Output of a DFT surrogate (not first-principles results)

Calculations on Cd1 Cu16 Ge15 [Pm] with ML-DFT-r2SCAN yield a modulus of rigidity (G) of 38.4 GPa.
Calculations on Ag4 Fe1 Ru1 [Pmmm] with ML-DFT-r2SCAN yield a modulus of rigidity (G) of 41.8 GPa.